Estimates from a network trained on simulations for materials that may not exist (not calculations):

Compound  Space group  Theory  mh* (DOS) [m₀]
Li5AlSi2O8  C2  ML-r2SCAN+U  9.0
Hg4B6O12S  I-43m  ML-r2SCAN  13.8
Sr4Y2U2CuO13  No. 4  ML-r2SCAN+U  15.8
Fr5NbO4F2  No. 38  ML-r2SCAN  8.1
GdCu2InTe4  No. 81  ML-r2SCAN  1.00
BaYLiS3  Cmcm  ML-r2SCAN  1.42
MgPd3Cr8O16  P2/c  ML-r2SCAN+U  5.6
Na14H13N3O  No. 4  ML-r2SCAN+rVV10  17.1
C2H6Br2STe  P21/c  ML-r2SCAN+rVV10  4.1
Si6AgSbP4O25  P-1  ML-r2SCAN+rVV10  13.4
TlGeBi3S5Cl10  No. 2  ML-r2SCAN+rVV10  5.6
Fr6Ce3Be2Ag6Te13Se  P-1  ML-r2SCAN+rVV10  2.19
Ag2GeTeO6  P-31c  ML-r2SCAN  7.4
K6HgSe4  No. 186  ML-r2SCAN+rVV10  4.7
BaLaMnN4  P21/m  ML-r2SCAN  7.4
RbBa2Co2F11  I-4m2  ML-r2SCAN+U  19.6
SbI3Br2F6  No. 2  ML-r2SCAN+rVV10  4.0
Ti2Sn2WMoO14  No. 2  ML-r2SCAN+rVV10  3.91
Si3H3O3F4  No. 15  ML-r2SCAN+rVV10  9.4
Cu2SnBr6  No. 148  ML-r2SCAN+rVV10  9.6
YF3 (yttrium fluoride)  No. 62  ML-r2SCAN  10.6
Na4Ga3Si3O12Br sodalite  -  ML-r2SCAN  31.8
V3O4  I41/amd  ML-r2SCAN  10.1
C12B12CdO6  No. 137  ML-r2SCAN+rVV10  2.76
RbK2BiV2O8  No. 164  ML-r2SCAN  6.8
AgVCuF6  No. 15  ML-r2SCAN  10.1
CaMgRuH6  No. 216  ML-r2SCAN  34.1
C4H20Al6N2O14  P-1  ML-r2SCAN+rVV10  11.8
C8H6Br2Cl2CuN4  P21/c  ML-r2SCAN+rVV10  6.4
Zn2ZrO4  No. 91  ML-r2SCAN  5.9
KMg(CO)3(CN)3  No. 148  ML-r2SCAN+rVV10  17.1
KP4O8  No. 12  ML-r2SCAN+U  4.8